At the ML model of the study of a defect (r2SCAN+rVV10, against HSE06's band edges) level, interstitial H in Na4AgCl5 (space group I4/m) (remark: further charges may be stable) shows a defect's formation energy in mid-gap, under the growth that favours it of 2.5 eV.